Surrogate-model predictions for materials that may not exist.

CsRbGdErO$_{4}$ (space group P2/m), (10-1) surface plane
functional: ML-r2SCAN+rVV10
surface energy σ: 0.64 J/m²